Task: estimate the ML-r2SCAN on a learned potential's paths result for vacancy-mediated Pt self-diffusion in Pt5Ca (space group P6/mmm, hexagonal) (path: the easiest).
Answer: activation energy for migration 1.65 eV

Q: What does ML-DFT-r2SCAN give for aluminium niobate (AlNbO4) (space group Pnc2, orthorhombic) (remark: without LO-TO splitting)?
A: The highest Γ-point phonon frequency is 866 cm-1.

Task: estimate the ML-r2SCAN+rVV10 with HSE06 band edges result for a cubic SrF2(110)/tetragonal CuAlSe2(110) heterostructure.
Answer: valence band offset Ev(SrF2) − Ev(CuAlSe2) -5.09 eV

Task: estimate the ML model of the study of a defect (r2SCAN, against HSE06's band edges) result for a vanadium substitutional on Ga in AlGaSb2 (space group R3m, rhombohedral) (remark: further charges may be stable).
Answer: defect formation energy E_f (EF at midgap, most favorable chemical potentials) 1.36 eV

Task: estimate the ML-r2SCAN with HSE06 band edges result for Ba_Ca in Ca3BaSiN4 (space group I41/a, tetragonal) (at the allowed chemical potentials that minimize its formation energy) (remark: further charges may be stable).
Answer: formation energy (EF = Eg/2) 0.67 eV

Task: estimate the ML-DFT-HSE06 result for C13H11P3F2 (space group P-1, triclinic).
Answer: estimated band gap 4.10 eV

Task: estimate the ML-DFT-r2SCAN result for a-TiZrB (atomic ratio Ti:Zr:B = 32:19:49) (remark: a learned potential made the glass; the modulus is about 15% above a fully relaxed glass's).
Answer: Young's modulus 197 GPa

Q: What does ML-DFT-HSE06 give for F on O's site in Sr4Ta2O9 (space group P63/m) (remark: further charges may be stable)?
A: The (1+/0) charge transition level above the VBM is 4.80 eV.

Q: What does ML-DFT-r2SCAN give for the (331) facet of Co2ScSb (space group Fm-3m, cubic)?
A: The workfunction is 3.51 eV.

Q: What does ML-r2SCAN+rVV10 with HSE06 band edges give for As_Te in kesterite-type ZnCu2GeTe4 (remark: further charges may be stable)?
A: The (0/1-) charge transition level above the VBM is 0.00 eV.

Task: estimate the ML-DFT-r2SCAN result for Rh4Zn6Ca7Sr5 (space group Immm, orthorhombic).
Answer: ΔHf -0.28 eV atom⁻¹

Q: What does ML-r2SCAN+rVV10 give for Ba2PdSe (space group Cmcm) (remark: without LO-TO splitting)?
A: The highest Γ-point phonon frequency is 139 cm-1.